{"formula": "Ca7NiO8 (010)", "sg": "Pm, #6", "xc": "ML-DFT (r2SCAN)", "surface energy γ [J/m2]": 0.8}
{"formula": "SrAgAs3Pt", "sg": "I-4", "xc": "ML-DFT (r2SCAN)", "shear modulus μ [GPa]": 17}
{"formula": "AlRhS3", "sg": "R3m, #160", "xc": "ML-r2SCAN+rVV10 and HSE06", "electronic dielectric constant": 8}
{"formula": "Mn6Pd5Al7", "sg": "Pmm2, #25", "xc": "ML-DFT (r2SCAN)", "bulk modulus B [GPa]": 120}
{"formula": "LaPd3 on InAlP2(001)", "xc": "ML-DFT (r2SCAN)", "interfacial energy per unit area (γ_int) [J/m2]": -0.1}
{"formula": "Tl2BaMo2O8", "sg": "R-3m, #166", "xc": "ML-DFT (r2SCAN)", "ε_s": 20}
{"formula": "KPdPS3", "sg": "P21/c, #14", "xc": "ML-DFT (r2SCAN)", "effective mass of a hole (m*_h) [m_0]": 2.4}
{"formula": "Rb2HfBr5F", "sg": "I4mm, #107", "case": "for T = 300 K", "xc": "ML-DFT (r2SCAN)", "phonon thermal conductivity of the isotopically pure crystal [W/(m·K)]": 0.4}
{"formula": "PrOBr(001) [P4/nmm]/Cu2CdSnS4(001) [I-42m] heterojunction", "xc": "ML-r2SCAN+rVV10 with HSE06 band edges", "remark": "4f levels left out", "hole barrier from PrOBr into Cu2CdSnS4 [eV]": -2.4}
{"formula": "AgMg11Pt", "sg": "C2/m, #12", "xc": "ML-DFT (r2SCAN)", "bulk modulus B [GPa]": 51}
{"formula": "Mg3MoNb3", "sg": "Cmcm, #63", "xc": "ML-DFT (r2SCAN)", "remark": "without LO-TO splitting", "highest phonon wavenumber at q = 0 (without LO–TO splitting) [1/cm]": 316}
{"formula": "Sm2SeCl4", "sg": "C2/c, #15", "case": "neutral missing Cl atom (VCl), Cl-rich limit", "xc": "ML-DFT (r2SCAN)", "energy of formation [eV]": 4.4}